Surrogate-model predictions

wurtzite GaN, Mn at the Ga position next to vanadium at an interstitial site
functional: estimated HSE06
binding energy (positive if they attract) (Mn_Ga(0) + vanadium_i(+2) → Mn_Ga–vanadium_i(+2)): 1.61 eV